# Properties predicted by machine learning for materials that may not exist (not first-principles results)

We ran ML-HSE06+SOC on a ZnSe/InAlAs (In content 31.25%) heterostructure on ZnS₀.₅Se₀.₅(001) (remark: this method failed a lab check) and found that its conduction band step from ZnSe to In₀.₃₁₂₅Al₀.₆₈₇₅As is -0.1 eV.
When amorphous Si₀.₅₄Ti₀.₃₄Ta₀.₁₂O₁.₁₄N₀.₆₁₄ is calculated with an ML model of a learned potential, the density (d) is 3.9 g/cm³.
We ran an ML model of the study of adsorption in HSE06+D4 (starting from r2SCAN+rVV10's structures) on the (101) surface of CaCoSn (space group Pnma) and found that its adsorption energy ΔE_S calculated with HSE06+D4 is -2.5 eV.
We ran ML-HSE06 hybrid DFT on Ca2MnBiSe5 (space group Cmc21) and found that its estimated band gap Eg is 0.0 eV.
We ran ML-r2SCAN meta-GGA on amorphous SiO₂/HfO₂ with a mixed-oxide dipole layer (75% Ba, 25% Ti) (remark: a learned potential made the glass; this method failed a lab check; the HfO2 is largely crystalline) and found that its ΔVT is -1.12 V.
We ran ML-r2SCAN meta-GGA on Sc₂Ir₃Ag(100) (space group No. 65) and found that its work function is 4.4 eV.
When SrHf₄ (space group No. 87) is calculated with ML-r2SCAN meta-GGA, the unscreened plasma frequency is 2.7 eV.
We ran ML-r2SCAN meta-GGA on Ca₂Fe₃Ge₅(130) (space group No. 72) and found that its E_surf is 1.0 J/m^2.
When MgNbSnWO₇(01-1) (space group No. 2) is calculated with ML-r2SCAN meta-GGA, the E_surf is 0.7 J/m^2.
When BAsO3 (space group P-3) is calculated with ML-r2SCAN+rVV10, the formation energy from the elements is -1.9 eV atom⁻¹.
We ran ML-r2SCAN+rVV10 on C₂H₆AtCrN₇ (space group No. 14) and found that its shear elastic modulus is 8 GPa.
We ran an ML model of a dielectric-dependent hybrid+SOC on a β-Al₁.₂₅In₀.₅Ga₀.₂₅O₃/β-Al₁.₂₅In₀.₂₅Ga₀.₅O₃ heterostructure on β-Al₁.₂₅In₀.₅Ga₀.₂₅O₃(−201) (remark: this method failed a lab check) and found that its valence band step from β-Al₁.₂₅In₀.₂₅Ga₀.₅O₃ to β-Al₁.₂₅In₀.₅Ga₀.₂₅O₃ is 0.2 eV.